{"compound": "orthorhombic Cd1 Cu2 Ge1 S4", "space_group": "Pmn21", "system": "V_Cd", "method": "ML-r2SCAN with HSE06 band edges", "remark": "further charges may be stable", "(0/1-) charge transition level above the VBM [eV]": 0.04}
{"compound": "hexagonal Cu1 S7 Sn1 Tb3", "space_group": "P63", "system": "Sb_Sn", "method": "ML-HSE06 hybrid DFT", "remark": "further charges may be stable; 4f levels left out", "(0/1-) charge transition level above the VBM [eV]": 1.46}
{"compound": "Mg3P2", "space_group": "Ia-3", "system": "C on P's site", "method": "ML-HSE06 hybrid DFT", "remark": "further charges may be stable", "(0/1-) charge transition level above the VBM [eV]": 0.51}
{"compound": "triclinic As4 Be8 Ge7 P12 Si1", "space_group": "P1", "system": "Al_Be", "method": "ML-r2SCAN+rVV10 with HSE06 band edges", "remark": "further charges may be stable", "(0/1-) charge transition level above the VBM [eV]": 1.73}
{"compound": "rhombohedral Ga4 Hg1 Sb4 Se1", "space_group": "R3m", "system": "Br_Se", "method": "ML-HSE06 hybrid DFT", "remark": "further charges may be stable", "(0/1-) charge transition level above the VBM [eV]": 0.66}
{"compound": "ZnBe3Se4", "space_group": "P-43m", "system": "Li on Zn's site", "method": "ML-r2SCAN with HSE06 band edges", "remark": "further charges may be stable", "(0/1-) charge transition level above the VBM [eV]": 0.31}
{"compound": "tetragonal Ag1 In1 Mg2 Te4", "space_group": "I-42m", "system": "V_Te", "method": "ML-r2SCAN+rVV10 with HSE06 band edges", "remark": "further charges may be stable", "(0/1-) charge transition level above the VBM [eV]": 1.81}
{"compound": "BeZnSi2As4", "space_group": "I-4", "system": "Ge on As's site", "method": "ML-HSE06 hybrid DFT", "remark": "further charges may be stable", "(0/1-) charge transition level above the VBM [eV]": 0.37}
{"compound": "Na2BaW2O8", "space_group": "R-3", "system": "interstitial W", "method": "ML-HSE06 hybrid DFT", "remark": "further charges may be stable", "(0/1-) charge transition level above the VBM [eV]": 5.32}
{"compound": "Y2O2Te", "space_group": "I4/mmm", "system": "Y vacancy", "method": "ML-HSE06 hybrid DFT", "remark": "further charges may be stable", "(0/1-) charge transition level above the VBM [eV]": 0.00}
{"compound": "monoclinic As3 Mg2 Sr2", "space_group": "C2/m", "system": "Si_As", "method": "ML-r2SCAN with HSE06 band edges", "remark": "further charges may be stable", "(0/1-) charge transition level above the VBM [eV]": 0.44}
{"compound": "monoclinic Li1 O2 Pr1", "space_group": "P21/c", "system": "Ti_Pr", "method": "ML-r2SCAN with HSE06 band edges", "remark": "further charges may be stable; 4f levels left out", "(0/1-) charge transition level above the VBM [eV]": 4.53}
{"compound": "tetragonal Se1 Sr2 Te1", "space_group": "I-42d", "system": "F_Se", "method": "ML-r2SCAN+rVV10 with HSE06 band edges", "remark": "further charges may be stable", "(0/1-) charge transition level above the VBM [eV]": 2.83}
{"compound": "monoclinic O4 Sc1 Ta1", "space_group": "C2/c", "system": "Ta_i", "method": "ML-HSE06 hybrid DFT", "remark": "further charges may be stable", "(0/1-) charge transition level above the VBM [eV]": 4.64}
{"compound": "triclinic Cd1 Cu2 Pd1 Se9 Sn2 Sr3", "space_group": "P-1", "system": "V_Cu", "method": "ML-HSE06 hybrid DFT", "remark": "further charges may be stable", "(0/1-) charge transition level above the VBM [eV]": 0.13}
{"compound": "orthorhombic B5 I1 Mg8 N10", "space_group": "Imma", "system": "Ge_B", "method": "ML-r2SCAN with HSE06 band edges", "remark": "further charges may be stable", "(0/1-) charge transition level above the VBM [eV]": 2.60}
{"compound": "rhombohedral I3 Sb1", "space_group": "R-3", "system": "Cr_Sb", "method": "ML-DD-RSH-CAM", "remark": "further charges may be stable", "(0/1-) charge transition level above the VBM [eV]": 1.12}
{"compound": "Ca2Sn", "space_group": "Pnma", "system": "B on Sn's site", "method": "ML-r2SCAN with HSE06 band edges", "remark": "further charges may be stable", "(0/1-) charge transition level above the VBM [eV]": 0.10}
{"compound": "rhombohedral Be4 Hg1 S1 Te4", "space_group": "R3m", "system": "F_S", "method": "ML-r2SCAN with HSE06 band edges", "remark": "further charges may be stable", "(0/1-) charge transition level above the VBM [eV]": 0.65}
{"compound": "monoclinic C3 La2 N6", "space_group": "C2/m", "system": "Mg_La", "method": "ML-r2SCAN with HSE06 band edges", "remark": "further charges may be stable", "(0/1-) charge transition level above the VBM [eV]": 0.99}
{"compound": "triclinic Ca1 F12 Ta2", "space_group": "P-1", "system": "S_F", "method": "ML-r2SCAN+rVV10 with HSE06 band edges", "remark": "further charges may be stable", "(0/1-) charge transition level above the VBM [eV]": 5.63}
{"compound": "tetragonal Cu1 O4 V1", "space_group": "P-4m2", "system": "vanadium-on-Cu antisite", "method": "ML-DD-RSH-CAM", "remark": "further charges may be stable", "(0/1-) charge transition level above the VBM [eV]": 2.00}
{"compound": "tetragonal Be2 Ge1 Te4 Zn1", "space_group": "I-42m", "system": "N_Te", "method": "ML-DD-RSH-CAM", "remark": "further charges may be stable", "(0/1-) charge transition level above the VBM [eV]": 0.00}
{"compound": "hexagonal Ca2 O12 Sr1 Y6", "space_group": "P-6", "system": "Sb_Y", "method": "ML-r2SCAN with HSE06 band edges", "remark": "further charges may be stable", "(0/1-) charge transition level above the VBM [eV]": 4.14}
{"compound": "monoclinic Li5 O5 Sb1", "space_group": "C2/c", "system": "Li_i", "method": "ML-r2SCAN with HSE06 band edges", "remark": "further charges may be stable", "(0/1-) charge transition level above the VBM [eV]": 4.50}
{"compound": "monoclinic Sb3 Se6 Sm1", "space_group": "P21/m", "system": "V_Sm", "method": "ML-r2SCAN with HSE06 band edges", "remark": "further charges may be stable; 4f levels left out", "(0/1-) charge transition level above the VBM [eV]": 0.05}
{"compound": "GaAl2P3", "space_group": "Cc", "system": "O on P's site", "method": "ML-HSE06 hybrid DFT", "remark": "further charges may be stable", "(0/1-) charge transition level above the VBM [eV]": 1.71}
{"compound": "orthorhombic As4 Ba2 Ra1", "space_group": "Fdd2", "system": "C_As", "method": "ML-HSE06 hybrid DFT", "remark": "further charges may be stable", "(0/1-) charge transition level above the VBM [eV]": 1.08}
{"compound": "cubic Hf1 Na1 Nb1 O6 Sr1", "space_group": "F-43m", "system": "V_O", "method": "ML-HSE06 hybrid DFT", "remark": "further charges may be stable", "(0/1-) charge transition level above the VBM [eV]": 3.99}
{"compound": "tetragonal Cd1 Cs3 H5", "space_group": "I4/mcm", "system": "Li_Cd", "method": "ML-r2SCAN with HSE06 band edges", "remark": "further charges may be stable", "(0/1-) charge transition level above the VBM [eV]": 1.08}
{"compound": "rhombohedral Ga1 In1 O3", "space_group": "R-3", "system": "Mg_In", "method": "ML-HSE06 hybrid DFT", "remark": "further charges may be stable", "(0/1-) charge transition level above the VBM [eV]": 0.75}
{"compound": "orthorhombic Ag1 Ba1 O4 P1", "space_group": "Cmcm", "system": "C_P", "method": "ML-DD-RSH-CAM", "remark": "further charges may be stable", "(0/1-) charge transition level above the VBM [eV]": 2.58}